A fitted model's guesses (not simulated directly)

a-Ge–As–Te–Se (5 at.% Ge, 34 at.% As, 38 at.% Te and 23 at.% Se) by ML-r²SCAN+D3 (remark: a learned potential made the glass) → predicted gap without tail states 1.2 eV
gallium(III) phosphide (space group P6₃mc), Ga self-interstitial by ML-DD-RSH-CAM (remark: further charges may be stable) → transition level above valence band (+1/0) 2.3 eV
β-Ga₂O₃(100) with a MgAu overlayer by ML-r²SCAN with HSE06 band edges (remark: this method failed a lab check) → electron barrier 0.1 eV
junction between In₀.₆₂₅Al₀.₀₆₂₅Ga₀.₃₁₂₅P and CdS₀.₈₁₂₅Se₀.₀₆₂₅Te₀.₁₂₅ (substrate: GaP(110)) by ML-HSE06 with spin–orbit coupling (remark: this method failed a lab check) → hole barrier from the first layer into the second 0.3 eV
(1 1 2)-oriented silver pertechnetate surface (space group I4₁/a) by ML-r2SCAN → ionization potential 7.4 eV
CaAgCdO₃ (space group P-1) by ML-r2SCAN → bulk modulus 109 GPa
CdSe(0001) with an Os overlayer by ML-r2SCAN → interface energy 1.9 J/m²
solid solution of technetium in copper at a temperature of 900 K by ML-r2SCAN → free energy of segregation to grain boundaries -0.3 eV
RaSb₂O₆ (space group P6₃/mcm) by ML-r2SCAN → mean lattice thermal conductivity with one isotope of each element at 300 K by the Boltzmann equation in r2SCAN 9 W/(m K)
a-Si-Ti-O-N (cation ratio Si:Ti = 62:38, N/(N+O) = 0.32) by an ML model of a learned potential → density 3.1 g/cm³
Sn₇Ge₈SiO₃₂ (space group Fmm2) by ML-HSE06 → formation energy -1.7 eV per atom
HfN(100)/1L-α-In₂Se₃ (octahedral In down) by ML-r²SCAN+rVV10 with HSE06 band edges (remark: this method failed a lab check) → electron barrier -0.4 eV